ML-r2SCAN+rVV10 predicts that amorphous Ge17As32S51 (remark: a learned potential made the glass) has a density of 3.28 g/cm³. ML-HSE06 with spin–orbit coupling predicts that In0.625Al0.375As0.9375P0.0625/AlAs, strained to GaSb (001) (remark: this method failed a lab check) has a hole barrier from the first layer into the second of 0.09 eV.